| Formula | Symmetry | Case | Method | Remark | Result |
|---|---|---|---|---|---|
| hexagonal Ag2ThF6 | P-62m, No. 189 | S(F) | an ML model of the study of a defect (r2SCAN+rVV10, against HSE06's band edges, with one trapped carrier's self-interaction removed) | further charges may be stable | mid-gap defect formation energy in the most favourable chemical-potential limit 3.29 eV |
| monoclinic Mg2Al2O5 | P2/m, No. 10 | - | ML-DFT-r2SCAN | - | high-frequency dielectric constant ε_∞ (r2SCAN) 2.90 |
| S in Ni at 500 K | - | - | ML-DFT-r2SCAN | - | GB segregation free energy -1.26 eV |
| hexagonal Y4GaCl3 | P63/mmc, No. 194 | (21-30) face | ML-DFT-r2SCAN | - | surface energy σ 0.72 J m⁻² |